## MgCdNi4P4 (space group Pm)
ML-r²SCAN, quasi-harmonic to first order results
mean linear thermal expansion coefficient at 300 K from r2SCAN: 14 ppm/K

## strontium digermanide (SrGe₂) (space group Pnma), Ge vacancy defect (v_Ge)
ML-DD-RSH-CAM results
remark: further charges may be stable
charge-state transition level (+/0) referenced to the VBM: 0.3 eV